Machine-learning estimates, not calculations

Fm-3m Al(100) on Fm-3m HoAs(100)
functional: ML-r2SCAN+rVV10
work of separation per unit area: 1.26 J/m^2